compound, symmetry, theory, reflectance (550 nm) [%]
Zn5Ga2Al12, #71, ML-r²SCAN, 85.5
SrCu2GaSe4, I-42m, ML-r2SCAN+rVV10, 24.7
SrYPd2Ge4, #38, ML-r²SCAN, 45.4
ScTiRhSn, #216, ML-r²SCAN, 44.3
ZrAl2, #194, ML-r²SCAN, 55.5
La2Cu2SnPd6Pt7, #139, ML-r²SCAN, 55.8
ordered Sr0.75Ca0.25Al2Rh3, #191, ML-r²SCAN, 58.0
TiNiPdNb, #119, ML-r²SCAN, 54.8
Ca2MgIr2Al, Ibam, ML-r²SCAN, 57.8
La4U15AlSi6Ag8, #123, ML-r²SCAN, 55.1
Ti10Sn3Co3, #189, ML-r²SCAN, 53.0
Sr4Mg5Fe8Ag3, #111, ML-r²SCAN, 54.3